Surrogate-model predictions

{"formula": "hafnium oxide", "sg": "No. 29", "case": "titanium dopant on a hafnium site complexed with a lutetium dopant on a hafnium site", "xc": "surrogate hybrid DFT (HSE06)", "remark": "shallow levels aren't counted", "(−/2−) thermodynamic transition level above the valence band edge [eV]": 3.94}
{"formula": "rutile germanium dioxide", "case": "tellurium dopant on an oxygen site complexed with a phosphorus dopant on an oxygen site", "xc": "estimated hybrid DFT (HSE06)", "remark": "shallow levels aren't counted", "(+/0) thermodynamic transition level above the valence band edge [eV]": 2.28}
{"formula": "α-gallium nitride", "case": "native nitrogen interstitial complexed with potassium at an interstitial site", "xc": "estimated hybrid DFT (HSE06)", "E_b (isolated defects minus complex) for Kᵢ⁺ + Nᵢ⁰ → (Kᵢ–Nᵢ)⁺ [eV]": 0.45}
{"formula": "4H-silicon carbide", "sg": "No. 186", "case": "sulfur dopant on a carbon site complexed with a chlorine dopant on a carbon site", "xc": "estimated hybrid DFT (HSE06)", "remark": "shallow levels aren't counted", "(4+/3+) thermodynamic transition level above the valence band edge [eV]": 1.08}
{"formula": "Ga2O3", "sg": "C2/m", "case": "Re migration by the vacancy mechanism, β-phase, on Ga's site, paired with a vacancy of Ga, charge -2", "xc": "estimated DFT (r2SCAN)", "migration barrier [eV]": 2.58}
{"formula": "monoclinic ZrO2", "sg": "P21/c", "case": "Ti on Zr's site next to W on Zr's site", "xc": "estimated hybrid DFT (HSE06)", "remark": "shallow levels aren't counted", "(2+/+) thermodynamic transition level below the conduction band edge [eV]": 2.17}
{"formula": "θ-alumina", "sg": "No. 12", "case": "potassium at an interstitial site complexed with an antimony dopant on an aluminum site", "xc": "estimated hybrid DFT (HSE06)", "E_b (isolated defects minus complex) for Fermi energy at the conduction band edge [eV]": 1.53}
{"formula": "disilicon dinitride oxide", "sg": "No. 36", "case": "hydrogen at an interstitial site complexed with a manganese dopant on a silicon site", "xc": "ML-estimated hybrid DFT (HSE06)", "E_b (isolated defects minus complex) for Mn(Si)²⁻ + Hᵢ⁺ → (Mn(Si)–Hᵢ)⁻ [eV]": 2.82}
{"formula": "diamond cubic silicon", "case": "beryllium at an interstitial site complexed with a sulfur substitutional", "xc": "estimated hybrid DFT (HSE06)", "E_b (isolated defects minus complex) for S(Si)⁺ + Beᵢ⁰ → (S(Si)–Beᵢ)⁺ [eV]": 1.04}
{"formula": "wurtzite zinc oxide", "case": "diffusion of interstitial titanium, q=+2", "xc": "estimated DFT (r2SCAN)", "migration barrier [eV]": 1.14}
{"formula": "zinc blende gallium phosphide", "case": "vacancy-assisted diffusion of substitutional arsenic on phosphorus sites, q=+3", "xc": "estimated DFT (r2SCAN)", "migration barrier [eV]": 2.34}
{"formula": "CuAu-I ordered In₀.₅Ga₀.₅As", "sg": "No. 115", "case": "tantalum dopant on a gallium site complexed with a tantalum dopant on a gallium site, ordered alloy structure", "xc": "surrogate hybrid DFT (HSE06)", "remark": "shallow levels aren't counted", "(2+/+) thermodynamic transition level above the valence band edge [eV]": 0.43}